ML-DFT-r2SCAN predicts that Sn3Cd on amorphous Al2O3 (remark: a learned potential made the glass) has a rigid work of separation of 0.44 J/m^2.